Surrogate-model predictions

ML-estimated r²SCAN+rVV10 predicts that ScPt₃(100) deposited on Ir₂Si(100) has an interfacial work of separation of 4.41 J/m².

ML-estimated r²SCAN+rVV10 predicts that LuS(100) deposited on NdSe(100) has an interfacial work of separation of 0.83 J/m².